Machine-learning estimates, not calculations

* rutile (TiO2), single Si atom replacing Ti with W on the Ti sublattice as its nearest neighbour: ML-predicted HSE06 (remark: shallow levels aren't counted) transition level above valence band (0/-1) 3.34 eV
* Si in Fd-3m, Ga(i) [0], diamond-cubic: surrogate HSE06 migration enthalpy 1.23 eV
* Hf0.5Zr0.5O2 in hafnia's polar orthorhombic form, with Hf and Zr in alternate (001) planes, Na on Hf's site next to interstitial Na: ML-estimated HSE06 binding energy (Fermi level at mid-gap) 1.02 eV
* bixbyite In2O3, F at a site normally held by O next to Mn on the In sublattice: estimated HSE06 pair binding energy (F_O(+1) + Mn_In(0) → F_O–Mn_In(+1)) 0.12 eV
* α-quartz SiO2, one Be atom in an interstitial position immediately neighbouring substitutional Sn on the Si site: ML-predicted HSE06 binding energy (positive if they attract) (between neutral defects) 2.16 eV
* cubic Sc2O3 in Ia-3, F atom occupying an O site beside a Br atom occupying an O site: estimated HSE06 (remark: shallow levels aren't counted) +3/+2 thermodynamic level below the CBM 5.56 eV
* monoclinic ZrO2, one Li atom in place of a host Zr atom with the K interstitial as its nearest neighbour: estimated HSE06 (remark: shallow levels aren't counted) ε(+1/0) above the valence band maximum 0.79 eV
* 2H-MoS2 in P63/mmc, As_S-V_Mo pair: surrogate HSE06 binding energy (positive if they attract) (As_S(0) + v_Mo(0) → As_S–v_Mo(0)) 1.75 eV